Q: What does ML-r²SCAN+rVV10 give for C4H10ClNF3 (space group P21)?
A: The stiffness coefficient c13 is 12 GPa.

Q: What does ML-r²SCAN give for Ti8In4PN3 (space group P-3m1)?
A: The stiffness coefficient c13 is 87 GPa.

Q: What does ML-r²SCAN give for Sc7Al2Se2 (space group Imm2)?
A: The stiffness coefficient c13 is 47 GPa.

Q: What does ML-r²SCAN+U give for SrHo2Al2O7 (space group I4/mmm)?
A: The stiffness coefficient c13 is 116 GPa.